## Rb₂NaLuF₆ (space group I4/m)
ML-r²SCAN results
density of states effective mass of holes: 32.4 mₑ